Estimates, from a fitted model

For each compound: ML-estimated band gap E_g [electronvolts]; ML-estimated bulk modulus [GPa]; ML-estimated formation enthalpy [eV atom⁻¹]; ML-estimated shear modulus [GPa]; ML-estimated melting point [kelvins]
Cd4Ir6O13 1.63 194 -1.0 49 1734
SnPtS2 1.06 97 -0.55 35 1290
Na2HfTeO6 3.63 140 -2.3 90 1881
Ba2Sb2HgO8 3.01 104 -2.1 44 1569
Ag2Cd0.5Mn0.5Br4 (Pbam) 2.66 27.9 -0.77 9 679
K0.05Cs0.95 3.39 2.10 -0.09 0.78 301
ZnSc2SeS3 1.87 80 -1.8 32 1690
ZnGe0.9Si0.1Sb2 0.57 59 -0.07 29 786
GaZnAlTe4 1.87 36.5 -0.55 22 1224
CrCl2.98F0.02 2.16 21.7 -1.4 16 828
SrAg2GeSe4 1.38 40.6 -0.77 15 1119
Y0.16Lu1.84MoO6 3.22 141 -3.1 58 1888
Cd0.2In2.3Ga0.1Ag0.4Te4 0.74 28.3 -0.38 14 1011
Na4GeSe4 2.47 22.6 -1.1 10 941
Ag2SnAs2S6 1.80 29.5 -0.27 15 760
Ba0.05Zn0.95As0.968 0.86 64 -0.27 37 1144
GaO0.15N0.85 3.16 185 -0.9 100 2161
AlCsSe3 2.29 14.3 -1.1 7.5 916
Li0.6Sn1.9Ge0.1As2 0.75 41.2 -0.25 22 813
Pr3MoBr3O6 2.82 75 -2.9 36 1576
Y2NiO4 3.39 152 -3.1 71 2236
Ta0.6Nb0.4HSe2O7 3.79 32.6 -1.5 26 908
W2InTlO8 3.95 47.5 -2.0 23 1251
Tb0.2Tm0.8AgTe2 1.15 46.2 -1.0 22 1371